Surrogate-model predictions for known or invented materials (not first-principles results):

crystal	space group	case	theory	surface energy σ [J m-2]
BaCaGe	Pnma	(101) surface	ML-r²SCAN	0.59